Approximate values from a learned model for known or invented materials (not first-principles results)

Compound & Theory & Remark & Result \\
\hline
ZnTe$_{0.375}$S$_{0.625}$/Ga$_{0.5}$Al$_{0.5}$As heterojunction, strained to GaAs (110) & ML-HSE06 + SOC & this method failed a lab check & conduction band step from ZnS$_{0.625}$Te$_{0.375}$ to Al$_{0.5}$Ga$_{0.5}$As 0.30 eV \\
Ge$_{0.84375}$Si$_{0.15625}$/Ge$_{0.15625}$Si$_{0.84375}$ heterojunction, strained to Si (110) & ML-HSE06 + SOC & this method failed a lab check & conduction band step from Si$_{0.15625}$Ge$_{0.84375}$ to Si$_{0.84375}$Ge$_{0.15625}$ -0.09 eV \\
In$_{0.125}$Al$_{0.5625}$Ga$_{0.3125}$N/Ga$_{0.125}$Al$_{0.875}$N heterojunction, strained to GaN (0001) & ML-HSE06 + SOC & this method failed a lab check & conduction band step from In$_{0.125}$Al$_{0.5625}$Ga$_{0.3125}$N to Al$_{0.875}$Ga$_{0.125}$N 0.90 eV \\
Al$_{0.125}$In$_{0.875}$As/In$_{0.75}$Ga$_{0.25}$As$_{0.5625}$Sb$_{0.4375}$ heterojunction, strained to InAs (001) & ML-HSE06 + SOC & this method failed a lab check & conduction band step from In$_{0.875}$Al$_{0.125}$As to In$_{0.75}$Ga$_{0.25}$As$_{0.5625}$Sb$_{0.4375}$ 0.09 eV \\
Ge$_{0.25}$Si$_{0.75}$/Si heterojunction, strained to GaAs (110) & ML-HSE06 + SOC & this method failed a lab check & conduction band step from Si$_{0.75}$Ge$_{0.25}$ to Si -0.14 eV \\
Zn0.4375Cd0.5625Se/Si0.1875Ge0.8125 on Zn0.5Cd0.5Se(001) & ML-HSE06 + SOC & this method failed a lab check & conduction band step from Zn$_{0.4375}$Cd$_{0.5625}$Se to Si$_{0.1875}$Ge$_{0.8125}$ 0.09 eV \\
Hg0.3125Mg0.6875Te/Hg0.375Cd0.625Se0.5625Te0.4375 on CdTe(001) & ML-HSE06 + SOC & this method failed a lab check & conduction band step from Hg$_{0.3125}$Mg$_{0.6875}$Te to Hg$_{0.375}$Cd$_{0.625}$Se$_{0.5625}$Te$_{0.4375}$ -0.97 eV \\
Ga$_{0.5625}$Al$_{0.4375}$As/Ge$_{0.59375}$Si$_{0.40625}$ heterojunction, strained to Si$_{0.3125}$Ge$_{0.6875}$ (110) & ML-HSE06 + SOC & this method failed a lab check & conduction band step from Al$_{0.4375}$Ga$_{0.5625}$As to Si$_{0.40625}$Ge$_{0.59375}$ -0.31 eV \\
Si/In0.4375Ga0.5625As0.3125P0.6875 on Si(001) & ML-HSE06 + SOC & this method failed a lab check & conduction band step from Si to In$_{0.4375}$Ga$_{0.5625}$As$_{0.3125}$P$_{0.6875}$ 0.34 eV \\
MgSe/Hg$_{0.4375}$Zn$_{0.5}$Mg$_{0.0625}$Se heterojunction, strained to InP (001) & ML-HSE06 + SOC & this method failed a lab check & conduction band step from MgSe to Hg$_{0.4375}$Zn$_{0.5}$Mg$_{0.0625}$Se -1.42 eV \\
In0.75Ga0.25As/In0.1875Al0.6875Ga0.125As on InP(001) & ML-HSE06 + SOC & this method failed a lab check & conduction band step from In$_{0.75}$Ga$_{0.25}$As to In$_{0.1875}$Al$_{0.6875}$Ga$_{0.125}$As 0.91 eV \\
Mg$_{0.0625}$Cd$_{0.9375}$S/Al$_{0.3125}$In$_{0.6875}$As heterojunction, strained to ZnSe (001) & ML-HSE06 + SOC & this method failed a lab check & conduction band step from Cd$_{0.9375}$Mg$_{0.0625}$S to In$_{0.6875}$Al$_{0.3125}$As 0.38 eV \\
Ga$_{0.0625}$In$_{0.9375}$As/In$_{0.75}$Ga$_{0.25}$As$_{0.25}$P$_{0.75}$ heterojunction, strained to GaAs (001) & ML-HSE06 + SOC & this method failed a lab check & conduction band step from In$_{0.9375}$Ga$_{0.0625}$As to In$_{0.75}$Ga$_{0.25}$As$_{0.25}$P$_{0.75}$ 0.44 eV \\
Zn$_{0.875}$Mg$_{0.125}$Se$_{0.25}$Te$_{0.75}$/Zn$_{0.0625}$Cd$_{0.5625}$Mg$_{0.375}$Se heterojunction, strained to Zn$_{0.0625}$Cd$_{0.5625}$Mg$_{0.375}$Se (001) & ML-HSE06 + SOC & this method failed a lab check & conduction band step from Zn$_{0.875}$Mg$_{0.125}$Se$_{0.25}$Te$_{0.75}$ to Zn$_{0.0625}$Cd$_{0.5625}$Mg$_{0.375}$Se -0.73 eV \\
GaP$_{0.75}$As$_{0.25}$/AlP$_{0.875}$As$_{0.125}$ heterojunction, strained to GaAs (001) & ML-HSE06 + SOC & this method failed a lab check & conduction band step from GaAs$_{0.25}$P$_{0.75}$ to AlAs$_{0.125}$P$_{0.875}$ -0.42 eV \\
GaP$_{0.625}$As$_{0.375}$/Ga$_{0.8125}$In$_{0.1875}$P heterojunction, strained to GaP (110) & ML-HSE06 + SOC & this method failed a lab check & conduction band step from GaAs$_{0.375}$P$_{0.625}$ to In$_{0.1875}$Ga$_{0.8125}$P -0.07 eV \\